Rough figures, taken from calculations and perturbed at random

Formula	Space group	Case	Theory	Result
polar orthorhombic HfO2	-	one Ta atom in place of a host Hf atom and La on the Hf sublattice on neighbouring sites	approximate HSE06	binding energy, neutral complex from neutral partners 3.92 eV
theta-Al2O3	C2/m	Hf occupying one Al site adjacent to Ga at a site normally held by Al	approximate HSE06	binding energy (positive if they attract) (Ga_Al(0) + Hf_Al(-1) → Ga_Al–Hf_Al(-1)) 1.45 eV